Within ML-HSE06+SOC, the junction between In0.625Ga0.375As0.125P0.875 and Ga0.9375Al0.0625As on a (001) GaAs substrate (remark: this method failed a lab check) is found to have a ΔE_v (In0.625Ga0.375As0.125P0.875 relative to Al0.0625Ga0.9375As) of -0.28 eV. Within ML-r2SCAN with HSE06 band edges, the ScPt/AlGaN2(0001) interface (remark: this method failed a lab check) is found to have an n-SBH of 1.67 eV.